Surrogate-model predictions

[ML-HSE06] InGaZnO4 (P2/m), O_i defect directly beside Ag occupying one Zn site, an ordered alloy: binding energy associated with Ag_Zn(0) + O_i(+1) → Ag_Zn–O_i(+1) = 0.38 eV
[ML-HSE06] beta-Ga2O3 (C2/m), one Na atom in an interstitial position and Zn occupying one Ga site on neighbouring sites: neutral-state association energy = 3.92 eV